Estimates for ideal, clean interfaces

Within ML-estimated r2SCAN+rVV10, the cubic TaN(100)/Ba2PCl(10-14) interface (remark: this method failed a lab check: work of separation) is found to have a work per unit area to separate the interface into two free surfaces of 0.92 J m⁻².